Predictions of a model fitted to DFT for possibly hypothetical materials:

When ScIn3S6 [I41/amd] is calculated with ML-r2SCAN+rVV10, the bulk modulus is 69 GPa.
When amorphous P85Hf15 oxynitride with 20% N is calculated with ML-r2SCAN+rVV10 (remark: a learned potential made the glass), the tensile modulus is 80 GPa.
When H at an interstitial site (H_i) in orthorhombic Ca3AlP3 (calcium aluminum phosphide) [Pnma, no. 62] (at the chemical potential limit most favorable to the defect) is calculated with ML-r2SCAN with HSE06 band edges (remark: further charges may be stable), the ΔH_f (E_F = E_VBM + E_g/2) is 0.99 eV.
We ran ML-r2SCAN+U on monoclinic Na3FeW2O9 (sodium iron tungsten oxide) [C2/m, no. 12] and found that its CBM effective mass is 2.76 m_e.
We ran ML-DFT (r2SCAN) on monoclinic GaAsP [P21/c, no. 14] and found that its total (electronic + ionic) dielectric constant is 11.9.
We ran ML-RPBE on the (011) orthorhombic Re-In-Al compound ReIn5Al surface [Immm, no. 71] and found that its energy of adsorption of OH (GGA-RPBE) is -0.63 eV.
When amorphous 72.6SiO2-19Y2O3-8.3TiO2 (mol%) is calculated with ML-DFT (r2SCAN) (remark: a learned potential made the glass), the estimated bandgap energy with band tails included is 3.55 eV.
We ran ML-DFT (r2SCAN) on Zr2Cu on BP(001) and found that its interfacial energy is -0.02 J m⁻².
When amorphous Hf77Zr17W6 oxynitride with 8% N is calculated with ML-r2SCAN+rVV10 (remark: a learned potential made the glass), the formation energy relative to the pure elements is -3.43 eV atom⁻¹.
We ran ML-DFT (r2SCAN) on amorphous ZrO2 covered by largely disordered WY (remark: a learned potential made the glass) and found that its W_sep (unrelaxed) is 4.71 J m⁻².
When the CaZr0.75Hf0.25O3/BiAlO3 heterojunction on a (001) KTaO3 substrate is calculated with an ML model of a dielectric-dependent hybrid + SOC (remark: this method failed a lab check), the hole barrier from CaZr0.75Hf0.25O3 into BiAlO3 is -0.99 eV.
We ran ML-r2SCAN+D3 on a-Sb25Si23Se52 (remark: a learned potential made the glass) and found that its energy of formation (E_form) is -0.22 eV atom⁻¹.